Estimates for ideal, clean interfaces

TiSi2(010) (Fddd) grown on cubic RbH(100) by ML-estimated r²SCAN+rVV10 (remark: this method failed a lab check: work of separation) → work per unit area to separate the interface into two free surfaces 0.9 J/m^2
tetragonal MgH2(100) grown on orthorhombic SrH2(100) by ML-estimated r²SCAN+rVV10 → work per unit area to separate the interface into two free surfaces 0.7 J/m^2
cubic PbTiO3(110) grown on trigonal La2O3(01-11) by ML-estimated r²SCAN+rVV10 → work per unit area to separate the interface into two free surfaces 1.3 J/m^2
Im-3m Fe(111) on P63mc CdS(10-10) by ML-estimated r²SCAN+rVV10 (remark: this method failed a lab check: work of separation) → work per unit area to separate the interface into two free surfaces 1.7 J/m^2
orthorhombic ScGe(010) grown on MAX-phase Ti2GaN(0001) by ML-estimated r²SCAN+rVV10 → work per unit area to separate the interface into two free surfaces 3 J/m^2
hexagonal La(0001) grown on orthorhombic Y4C5(110) by ML-estimated r²SCAN+rVV10 → work per unit area to separate the interface into two free surfaces 2 J/m^2
TaN(10-10) (P-6m2) grown on tetragonal BPO4(100) by ML-estimated r²SCAN+rVV10 (remark: this method failed a lab check: work of separation) → work per unit area to separate the interface into two free surfaces 0.4 J/m^2
antifluorite Be2C(111) grown on rhombohedral B6P(0001) by ML-estimated r²SCAN+rVV10 → work per unit area to separate the interface into two free surfaces 1.9 J/m^2
hexagonal Nb4AlC3(0001) grown on cubic VH2(111) by ML-estimated r²SCAN+rVV10 → work per unit area to separate the interface into two free surfaces 3.7 J/m^2
hexagonal NbN(10-10) grown on cubic BaS(100) by ML-estimated r²SCAN+rVV10 (remark: this method failed a lab check: work of separation) → work per unit area to separate the interface into two free surfaces 0.7 J/m^2
hexagonal NiSb(10-11) grown on hexagonal Zr5Al3C(10-10) by ML-estimated r²SCAN+rVV10 → work per unit area to separate the interface into two free surfaces 3 J/m^2
B2 TiTc(100) grown on tetragonal Cu2ZnSnSe4(001) by ML-estimated r²SCAN+rVV10 (remark: this method failed a lab check: work of separation) → work per unit area to separate the interface into two free surfaces 3.2 J/m^2
tetragonal Mo5Ge3(110) grown on C15 ScNi2(110) by ML-estimated r²SCAN+rVV10 → work per unit area to separate the interface into two free surfaces 4.2 J/m^2
TaN(11-20) (P-6m2) grown on monoclinic MoO2(100) by ML-estimated r²SCAN+rVV10 → work per unit area to separate the interface into two free surfaces 3.5 J/m^2
Fm-3m K2PdCl6(111) on P63mc CdBr2(0001) by ML-estimated r²SCAN+rVV10 → work per unit area to separate the interface into two free surfaces 0.2 J/m^2
P4/nmm TaMoN(001) on I4/mmm In(001) by ML-estimated r²SCAN+rVV10 → work per unit area to separate the interface into two free surfaces 1.2 J/m^2
orthorhombic Cu2GeTe3(010) grown on cubic PbS(100) by ML-estimated r²SCAN+rVV10 (remark: this method failed a lab check: work of separation) → work per unit area to separate the interface into two free surfaces 0.4 J/m^2
tetragonal CsN3(110) grown on orthorhombic ThSe2(101) by ML-estimated r²SCAN+rVV10 → work per unit area to separate the interface into two free surfaces 0.2 J/m^2
tetragonal TiH2(112) grown on trigonal SrMg2As2(0001) by ML-estimated r²SCAN+rVV10 (remark: this method failed a lab check: work of separation) → work per unit area to separate the interface into two free surfaces 1.2 J/m^2
tetragonal Zr5Te4(110) grown on rhombohedral Bi4Se3(0001) by ML-estimated r²SCAN+rVV10 → work per unit area to separate the interface into two free surfaces 0.7 J/m^2
413 MAX phase AlTi4N3(0001) grown on fcc Pd(111) by ML-estimated r²SCAN+rVV10 → work per unit area to separate the interface into two free surfaces 5.7 J/m^2
cubic SrSe(100) grown on cubic PbTe(100) by ML-estimated r²SCAN+rVV10 → work per unit area to separate the interface into two free surfaces 0.8 J/m^2
Pm-3m ThRh3(110) on R-3 Pd20Te7(01-12) by ML-estimated r²SCAN+rVV10 → work per unit area to separate the interface into two free surfaces 3.3 J/m^2
Os(0001) on a C40-type TaSi2(11−21) substrate by ML-estimated r²SCAN+rVV10 (remark: this method has passed no lab check, and failed one on pairs that react) → reversible work per unit area to separate the interface into two free surfaces 5.1 J/m^2